| Formula | Functional | Remark | Work of separation [J/m^2] |
|---|---|---|---|
| film of ScVO<sub>4</sub>(101) (I4<sub>1</sub>/amd) on SnO<sub>2</sub>(100) (P4<sub>2</sub>/mnm), lattice match 2 | ML-r²SCAN+rVV10 | this method failed a lab check | 0.9 |
| film of Ti<sub>2</sub>InN(0001) (P6<sub>3</sub>/mmc) on V<sub>2</sub>AlC(0001) (P6<sub>3</sub>/mmc) | ML-r²SCAN+rVV10 | this method failed a lab check | 5.3 |
| film of GdSb(100) (Fm-3m) on PbBr<sub>2</sub>(001) (Pnma) | ML-r²SCAN+rVV10 | this method failed a lab check | 0.6 |
| film of Cu(111) (Fm-3m) on Te<sub>2</sub>O<sub>5</sub>(001) (P2<sub>1</sub>) | ML-r²SCAN+rVV10 | this method failed a lab check | 1.1 |
| film of Li<sub>2</sub>CeP<sub>2</sub>(0001) (P-3m1) on CaF<sub>2</sub>(111) (Fm-3m) | ML-r²SCAN+rVV10 | this method failed a lab check | 0.5 |
| film of Rb<sub>2</sub>O(100) (Fm-3m) on MgB<sub>7</sub>(010) (Imma) | ML-r²SCAN+rVV10 | this method failed a lab check | 1.0 |
| film of LaH<sub>2</sub>(111) (Fm-3m) on CdAs<sub>2</sub>O<sub>6</sub>(10-10) (P-31m) | ML-r²SCAN+rVV10 | this method failed a lab check | 3.5 |
| I41/amd Sn(100) on 4H SiC(11-20) | ML-r²SCAN+rVV10 | this method failed a lab check | 1.7 |
| Fm-3m Co(111) on R-3m PtCoO2(01-12), fit 2 | ML-r²SCAN+rVV10 | this method failed a lab check | 2.9 |
| film of Ti<sub>2</sub>AlN(0001) (P6<sub>3</sub>/mmc) on Al<sub>2</sub>O<sub>3</sub>(01-12) (R-3c), lattice match 2 | ML-r²SCAN+rVV10 | this method failed a lab check | 2.2 |
| film of ZrSiS(001) (P4/nmm) on W(110) (Im-3m), lattice match 2 | ML-r²SCAN+rVV10 | this method failed a lab check | 2.2 |
| film of LaCu<sub>2</sub>(10-10) (P6/mmm) on Al<sub>2</sub>O<sub>3</sub>(0001) (R-3c) | ML-r²SCAN+rVV10 | this method failed a lab check | 2.0 |
| film of VN(100) (Fm-3m) on Pr<sub>2</sub>O<sub>3</sub>(0001) (P-3m1) | ML-r²SCAN+rVV10 | this method failed a lab check | 1.2 |
| film of Bi<sub>2</sub>Se<sub>3</sub>O<sub>10</sub>(100) (C2/c) on BaTiO<sub>3</sub>(010) (Amm2) | ML-r²SCAN+rVV10 | this method failed a lab check | 0.9 |
| film of CdSe(11-20) (P6<sub>3</sub>mc) on ZnAl<sub>2</sub>Se<sub>4</sub>(001) (I-4) | ML-r²SCAN+rVV10 | this method failed a lab check | 0.5 |
| Fm-3m PbS(100) on C2/c Ta2O5(100) | ML-r²SCAN+rVV10 | this method failed a lab check | 0.6 |